Predictions of a model fitted to DFT (not calculations).

Calculations on Sr2NiPdO5 (space group Cmc21) with ML-r2SCAN+U and HSE06 yield an ε_s of 13.5.
Calculations on NaNdPdO3 (space group C2/m) with ML-r2SCANh yield an ε_s of 13.6.
Calculations on SrC(O2)2 (space group P21/c) with ML-r2SCANh yield an ε_s of 7.5.
Calculations on Sr2CaCd3Se6 (space group R3) with ML-r2SCAN and r2SCAN+rVV10 yield an ε_s of 13.6.
With ML-r2SCAN and r2SCAN+rVV10, we obtain for LuOBr (lutetium oxybromide) (space group Pmmn) an ε_s of 8.9.
Calculations on LiTaSe2 (space group P63/mmc) with ML-r2SCANh yield an ε_s of 14.9.
With ML-r2SCAN meta-GGA, we obtain for BaCaSn (space group Pnma) an ε_s of 26.0.
Calculations on La3Si2BrCl2O7 (space group P1) with ML-r2SCAN meta-GGA yield an ε_s of 15.0.
With ML-r2SCAN meta-GGA, we obtain for AlGa3P4 (space group P-43m) an ε_s of 10.9.
Calculations on MgMoF5 (space group C2/c) with ML-r2SCAN+U and HSE06 yield an ε_s of 5.50.
With ML-r2SCAN+rVV10, we obtain for CaSe (calcium selenide) (space group F-43m) an ε_s of 6.02.
With ML-r2SCAN meta-GGA, we obtain for In4As6N12S (space group Cm) an ε_s of 13.2.